Crystal & Functional & Density [g/cm³] \\
\hline
a-AlSiON (21.2 at.% Al, 16.6 at.% Si, 56.6 at.% O and 5.6 at.% N) & an ML model of a learned potential & 2.6 \\
a-TiO$_{2}$-SiO$_{2}$ (39 mol% SiO$_{2}$, balance TiO$_{2}$) & an ML model of a learned potential & 3.2 \\
amorphous Si59Al25Ta16 oxynitride with 27% N & an ML model of a learned potential & 3.6 \\
amorphous TiO$_{2}$/Al$_{2}$O$_{3}$-doped SiO$_{2}$ (4 mol% TiO$_{2}$ and 1 mol% Al$_{2}$O$_{3}$) & an ML model of a learned potential & 2.2 \\
a-S$_{36}$Te$_{31}$Ge$_{20}$Sb$_{13}$ & an ML model of a learned potential & 4.3 \\
a-Y$_{2}$O$_{3}$-SiO$_{2}$-Al$_{2}$O$_{3}$ (molar ratio 43.9:37.4:18.7) & an ML model of a learned potential & 4.1 \\
amorphous Mg51Si24Sc25 oxide & an ML model of a learned potential & 3.1 \\
a-SiO$_{2}$-MgO-La$_{2}$O$_{3}$ (molar ratio 62.8:30.9:6.4) & an ML model of a learned potential & 3.0 \\
a-As$_{52}$Se$_{48}$ & an ML model of a learned potential & 4.3 \\
a-Te$_{82}$Ge$_{11}$Sb$_{7}$ & an ML model of a learned potential & 5.7 \\
a-Se$_{64}$Bi$_{29}$Ge$_{7}$ & an ML model of a learned potential & 5.0 \\
amorphous Ta$_{2}$O$_{5}$/Al$_{2}$O$_{3}$-doped SiO$_{2}$ (4.8 mol% Ta$_{2}$O$_{5}$ and 2.7 mol% Al$_{2}$O$_{3}$) & an ML model of a learned potential & 2.6 \\